O3 Sb1 Y3 (C2/m), T = 300 K
functional: ML-r2SCAN
median relaxation time of heat-carrying phonons: 6.2 ps

Bi2 O6 Ra1 (P-31m), T = 300 K
functional: ML-r2SCAN
median relaxation time of heat-carrying phonons: 13.0 ps

F24 Mg1 Pd4 Ti3 (Pmna), T = 300 K
functional: ML-r2SCAN+U
median relaxation time of heat-carrying phonons: 5.6 ps

Tb3NiInS7 (P63), at 300 K
functional: ML-r2SCAN
median relaxation time of heat-carrying phonons: 12.7 ps

Li5 Pa1 S5 (P3m1), T = 300 K
functional: ML-r2SCAN
median relaxation time of heat-carrying phonons: 16.9 ps

Nb1 O4 Yb1 (P-4m2), T = 300 K
functional: ML-r2SCAN
median relaxation time of heat-carrying phonons: 3.83 ps

Mg1 Si23 (Pm-3n), T = 300 K
functional: ML-r2SCAN
median relaxation time of heat-carrying phonons: 15.9 ps

AlSiO3(OH) phase Egg, T = 300 K
functional: ML-r2SCAN
median relaxation time of heat-carrying phonons: 6.5 ps

SrCaCr2Os2O12 (Pmn21), at 300 K
functional: ML-r2SCAN
median relaxation time of heat-carrying phonons: 5.5 ps

Co1 In3 Mg2 S8 (R-3m), T = 300 K
functional: ML-r2SCAN
median relaxation time of heat-carrying phonons: 38.3 ps

Ba4 O9 Ru2 (P-3m1), T = 300 K
functional: ML-r2SCAN
median relaxation time of heat-carrying phonons: 5.7 ps

Ca2 O8 Si3 (C2/m), T = 300 K
functional: ML-r2SCAN
median relaxation time of heat-carrying phonons: 5.5 ps

Be2Mn2Nb2O9 (P-3c1), at 300 K
functional: ML-r2SCAN+U
median relaxation time of heat-carrying phonons: 8.3 ps

Ca1 Co1 Ge1 O6 Si1 (C2/c), T = 300 K
functional: ML-r2SCAN+U
median relaxation time of heat-carrying phonons: 6.5 ps

B6 O18 Sr7 Zr1 (R-3), T = 300 K
functional: ML-r2SCAN
median relaxation time of heat-carrying phonons: 3.59 ps

EuUTe4Br7 (Pnma), at 300 K
functional: ML-r2SCAN+rVV10
median relaxation time of heat-carrying phonons: 8.2 ps